According to ML-r2SCAN, GaAs(100) contacted by RhPb2 has an interfacial energy γ of 0.61 J/m². At the ML-r2SCAN level, the (100) surface of Ta2NbB2 (Cmmm) shows a work function φ of 3.87 eV. At the ML-HSE06 level, a Zn vacancy in Ag2ZnIn2S5 (I-42d) (remark: further charges may be stable) shows an E(0/−) - E_VBM of 0.48 eV. At the ML-r2SCAN level, Dy12InAsAu3C3 (Pm-3m) shows a shear modulus of elasticity of 55 GPa.